Predictions of a model fitted to DFT for materials that may not exist

## Ba$_{6}$Sn$_{2}$SbP [P2$_{1}$/c]
ML-r2SCAN+rVV10 results
m$_{h}$*: 2.2 mₑ

## Sr$_{2}$GaO$_{4}$Cl [Pbcm]
ML-r2SCAN+U results
m$_{h}$*: 4 mₑ

## BaCaGeTe$_{4}$ [P2$_{1}$/m]
ML-r2SCAN+rVV10 results
m$_{h}$*: 0.5 mₑ

## SrLa$_{2}$P$_{2}$N$_{6}$ [P$\bar{1}$]
ML-r2SCAN results
m$_{h}$*: 1.3 mₑ

## K$_{3}$NaFe$_{4}$Mo$_{8}$O$_{32}$ [Pbam]
ML-r2SCAN+U results
m$_{h}$*: 18 mₑ

## Nb$_{2}$BiCsO$_{7}$ [P4/mmm]
ML-r2SCAN results
m$_{h}$*: 2.2 mₑ

## CuAlSiSe$_{4}$ [Pc], carriers: holes
ML-HSE06 with spin-orbit coupling where it matters, averaged at 300 K, over all directions results
avg. m$_{h}$* at the HSE06 level: 1.3 mₑ

## SrLaCuS$_{3}$ [Cmcm]
ML-r2SCAN results
m$_{h}$*: 2.0 mₑ

## Ga$_{2}$S$_{3}$ [R$\bar{3}$c], carriers: holes
ML-HSE06 with spin-orbit coupling where it matters, averaged at 300 K, over all directions results
avg. m$_{h}$* at the HSE06 level: 0.7 mₑ

## Ge$_{8}$H$_{11}$C$_{8}$O [P2/c]
ML-r2SCAN+rVV10 results
m$_{h}$*: 2.0 mₑ

## Li$_{6}$Mg$_{2}$GeS$_{6}$ [R$\bar{3}$]
ML-r2SCAN results
m$_{h}$*: 2.0 mₑ

## Sc3SBr4Cl3 [P1]
ML-r2SCAN+rVV10 results
m$_{h}$*: 2.2 mₑ